ML-r2SCAN+rVV10 shifted to the HSE06 gap gives orthorhombic Cs2BiH (Pnma) an estimated onset above band gap of 0.205 eV.
ML-r2SCAN+rVV10 shifted to the HSE06 gap predicts that monoclinic NiH6F2 (C2/m) has an estimated onset above band gap of 0.384 eV.